Output of a DFT surrogate for known or invented materials (not first-principles results)

ML-r2SCAN run on Ti3MnN [Pm-3m] finished: ρ(300 K) = 40.5 μΩ cm
ML-r2SCAN run on CuFe₂NNi [P4/mmm] finished: ρ(300 K) = 38.9 μΩ cm
ML-PBEsol run on VGeRhO2 [P-62m] finished: ρ(300 K) = 24.6 μΩ cm
ML-PBEsol run on La24In3Ni6C4 [Cm] finished: ρ(300 K) = 316 μΩ cm
ML-r2SCAN run on Ir₇MnPt₁₄Sn₇ [Cmc2₁] finished: ρ(300 K) = 61 μΩ cm
ML-r2SCAN run on Sc3SiTe2 [Immm] finished: ρ(300 K) = 26.2 μΩ cm
ML-PBEsol run on MnNi₃ [Pm3̄m] finished: ρ(300 K) = 4.27 μΩ cm
ML-r2SCAN run on La6Er2Sc3S11 [C2/m] finished: ρ(300 K) = 37.2 μΩ cm
ML-PBEsol run on SbRu2W3N2O13 [Cmmm] finished: ρ(300 K) = 31.8 μΩ cm
ML-r2SCAN run on Gd₄Te₇ [P4̄m2] finished: ρ(300 K) = 31.1 μΩ cm
ML-r2SCAN run on BiMg₃Pt₄Sb₃Sn [I4̄] finished: ρ(300 K) = 25.0 μΩ cm
ML-r2SCAN run on Be₄C₅Pt₃ [R3̄m] finished: ρ(300 K) = 17.6 μΩ cm
ML-PBEsol run on BiCuSe₃ [C2/m] finished: ρ(300 K) = 116 μΩ cm
ML-r2SCAN run on Au₆GePt₂Sc [P4/mmm] finished: ρ(300 K) = 19.8 μΩ cm
ML-r2SCAN run on Ac₂Ge₂Mg [P4/mbm] finished: ρ(300 K) = 66 μΩ cm
ML-r2SCAN run on FeNiPt [Amm2] finished: ρ(300 K) = 5.0 μΩ cm
ML-r2SCAN run on Ag₃Hf₃Mg₆Na₁₃Pb₂Pt₆ [P1] finished: ρ(300 K) = 49 μΩ cm
ML-PBEsol run on AgAlZr₆ [I4/mmm] finished: ρ(300 K) = 65 μΩ cm
ML-r2SCAN run on AsCrMn₂N [I4̄2m] finished: ρ(300 K) = 57 μΩ cm
ML-r2SCAN run on Ba₂InSr [P4mm] finished: ρ(300 K) = 62 μΩ cm
ML-r2SCAN run on Sn₄Sr [I4/mmm] finished: ρ(300 K) = 34.3 μΩ cm
ML-PBEsol run on AuCu₆Ir₂ [Immm] finished: ρ(300 K) = 12.4 μΩ cm
ML-r2SCAN run on RhPtSi2 [P21/m] finished: ρ(300 K) = 28.5 μΩ cm
ML-PBEsol run on B₆HfScTm [Cmmm] finished: ρ(300 K) = 9.8 μΩ cm